Values estimated by a neural network:

compound & space group & system & functional & remark & result \\
\hline
Cu5GaSi2Se8 & P1 & Si on Cu's site, in the growth that favours it most & ML-r²SCAN with HSE06 band edges & further charges may be stable & formation energy with Fermi level in mid gap 2.61 eV \\
Nb₄GaKO₁₂ & C2/m, monoclinic & - & ML-DFT (r2SCAN) & - & hole mass 7.3 m_e \\
HfGeO₄ (001) (I4₁/a) contacted by Zr₅Te₄ (110) (I4/m) & - & - & ML-r²SCAN+rVV10 with HSE06 band edges & this method failed a lab check & electron barrier 1.21 eV \\
(101̄0)-oriented boron monoarsenide surface & P6₃mc, hexagonal & - & ML-DFT (r2SCAN) & - & surface energy 1.33 J/m2 \\
CoFeF6 & Fm-3m & (211) surface & ML-DFT (r2SCAN) & - & ionization energy 8.78 eV \\
copper & - & dilute Pt impurity & ML-DFT (r2SCAN) & - & heat of solution from its element -0.59 eV \\
junction between Sr₀.₅Pb₀.₅Zr₀.₇₅Sn₀.₂₅O₃ and PbSnO₃, pseudomorphic on LaInO₃(001) & - & - & an ML model of a dielectric-dependent hybrid+SOC & this method failed a lab check & electron barrier from the first layer into the second -1.69 eV \\
(116)-oriented NiMg₆Li surface & I4/mmm, tetragonal & - & ML-DFT (r2SCAN) & - & surface energy 0.84 J/m2 \\
PaN (100) (Fm3̄m)/SrAu₂O₄ (112) (I4₁/a) junction & - & - & ML-r²SCAN+rVV10 & this method failed a lab check & work of separation 5.51 J/m² \\
(114)-oriented Pt₄DyCa₃ surface & I4/mmm, tetragonal & - & ML-DFT (r2SCAN) & - & work function 3.06 eV \\
V4AlB3 & P63/mmc & neutral Al vacancy, Al-rich & ML-DFT (r2SCAN) & - & formation energy 3.03 eV \\
(110)-oriented InAu₂Cu surface & Fm3̄m, cubic & - & ML-RPBE & - & adsorption energy of O by RPBE 1.40 eV \\
glassy niobium aluminum oxide (Nb₀.₆₅Al₀.₃₅O₂.₁₅) & - & - & ML-r²SCAN with HSE06's shift & a learned potential made the glass; this method failed a lab check & predicted Tauc gap 4.31 eV \\
I4/mmm Ba2ZrO4(001) on P63/mmc Sc2O2S(0001) & - & - & ML-r²SCAN+rVV10 with HSE06 band edges & - & valence offset (film less substrate) -0.94 eV \\
Pt₂CoCr₂ & I4/mmm, tetragonal & - & ML-DFT (r2SCAN) & - & plasma frequency 4.01 eV \\
TiC (100)/1L-MoSi₂N₄ junction & - & - & ML-r²SCAN+rVV10 with HSE06 band edges & this method failed a lab check & electron barrier 0.77 eV \\
CaSrGe₂Te₂O₁₂ & P3, trigonal & neutral missing O atom (VO), μ_O at the O-rich limit & ML-r²SCAN+rVV10 & - & formation energy 2.87 eV \\
Bi₈SiF₆ & P1, triclinic & - & ML-DFT (r2SCAN) & - & hole mass 0.79 m_e \\
(0001)-oriented Ni₂₁Co₃Ti₈ surface & P6₃/mmc, hexagonal & - & ML-DFT (r2SCAN) & - & work function 4.70 eV \\
junction between GaAs and GaP, pseudomorphic on GaAs(001) & - & - & ML-HSE06+SOC & this method failed a lab check & hole barrier from the first layer into the second 0.28 eV \\
RuCuTeO₆ & C2/c, monoclinic & - & ML-PBEsol+U & - & electronic permittivity 8.4 \\
Pb₃SrO₄ & P6̄2c, hexagonal & neutral missing O atom (VO), μ_O at the O-rich limit & ML-r²SCAN+rVV10 & - & formation energy 3.56 eV \\
Ru₂SiO₆ & Ima2, orthorhombic & - & ML-DFT (r2SCAN) & - & shear modulus 91 GPa \\
Mo (110) coating on Pt₂Si (101) (ThH2 structure) & - & - & ML-r²SCAN+rVV10 & this method failed a lab check & work of separation 3.82 J/m² \\